Machine-learning estimates, not calculations

Pm-3m ScPt(110) on Imma MgB7(010) by estimated r2SCAN+rVV10 (remark: this method failed a lab check: work of separation) → separation work 2.8 J/m2
monoclinic MgWO$_4$ (110)/cubic Na$_2$Te (110) junction by estimated r2SCAN+rVV10 → separation work 1 J/m2
orthorhombic Pd$_3$B (001)/cubic ZnS (110) junction by estimated r2SCAN+rVV10 (remark: this method failed a lab check: work of separation) → separation work 1.3 J/m2
B-ended MgB$_2$ (0001) (aluminium diboride type) with a Co (0001) overlayer by estimated r2SCAN+rVV10 (remark: this method has passed no lab check, and failed one on pairs that react) → ideal work of separation (W$_{sep}$) 5.2 J/m2
cubic Cu$_3$TaSe$_4$ (100)/orthorhombic Ca$_3$Ti$_2$O$_7$ (100) junction by estimated r2SCAN+rVV10 → separation work 1 J/m2
tetragonal IrO$_2$ (110)/cubic AgCl (100) junction by estimated r2SCAN+rVV10 (remark: this method failed a lab check: work of separation) → separation work 1.2 J/m2
Re-ended ReB$_2$ (0001) (rhenium diboride type) with a Ta (110) overlayer by estimated r2SCAN+rVV10 (remark: this method has passed no lab check, and failed one on pairs that react) → ideal work of separation (W$_{sep}$) 5.9 J/m2
cubic Ag$_2$O (100)/TiO$_2$ (100) (P4$_2$/mnm) junction by estimated r2SCAN+rVV10 → separation work 1.3 J/m2
P-6m2 TaN(10-10) on Pm-3n V3Sb(110) by estimated r2SCAN+rVV10 → separation work 3.9 J/m2
Os(0001) on BaF2(111) (fluorite structure) by estimated r2SCAN+rVV10 (remark: this method failed a lab check: a work of adhesion's change between two substrates) → ideal work of separation (W$_{sep}$) 0.7 J/m2
tetragonal NbAs (001)/orthorhombic V$_6$Si$_5$ (010) junction by estimated r2SCAN+rVV10 → separation work 4.5 J/m2
tetragonal W$_2$B (101)/cubic CoSi$_2$ (110) junction by estimated r2SCAN+rVV10 → separation work 4.4 J/m2
hexagonal Nb$_3$S$_4$ (10$\bar{1}$0)/cubic CdF$_2$ (110) junction by estimated r2SCAN+rVV10 (remark: this method failed a lab check: work of separation) → separation work 1.6 J/m2
orthorhombic Ca$_3$SiO (110)/trigonal Nd$_2$O$_2$Se (0001) junction by estimated r2SCAN+rVV10 → separation work 0.9 J/m2
cubic Nb (111)/rhombohedral TlBiS$_2$ (0001) junction by estimated r2SCAN+rVV10 (remark: this method failed a lab check: work of separation) → separation work 2.2 J/m2
orthorhombic IrSi (011)/hexagonal SrPd$_5$ (10$\bar{1}$0) junction by estimated r2SCAN+rVV10 → separation work 3.3 J/m2
monoclinic CuAl (001)/tetragonal Rb$_2$HgO$_2$ (001) junction by estimated r2SCAN+rVV10 (remark: this method failed a lab check: work of separation) → separation work 0.4 J/m2
cubic Cr (100)/cubic PdCu$_3$ (100) junction by estimated r2SCAN+rVV10 → separation work 3.2 J/m2
monoclinic CuAl (11$\bar{2}$)/tetragonal ZrO$_2$ (100) junction by estimated r2SCAN+rVV10 (remark: this method failed a lab check: work of separation) → separation work 1.5 J/m2
hexagonal Zr$_5$Si$_3$ (0001)/cubic Co$_2$FeGa (111) junction by estimated r2SCAN+rVV10 → separation work 4.2 J/m2
tetragonal Ir$_3$Si (001)/cubic VN (100) junction by estimated r2SCAN+rVV10 → separation work 2.9 J/m2
I4/mcm CuAl2(211) on P63/mcm Hf5Al3N(10-11) by estimated r2SCAN+rVV10 → separation work 3.2 J/m2
Cr(110) on Al-ended Ti2AlN(0001) (211 MAX structure) by estimated r2SCAN+rVV10 (remark: this method has passed no lab check, and failed one on pairs that react) → ideal work of separation (W$_{sep}$) 3.7 J/m2
P63/mmc Ru(10-10) on F-43m ZnSe(100) by estimated r2SCAN+rVV10 (remark: this method failed a lab check: work of separation) → separation work 2.2 J/m2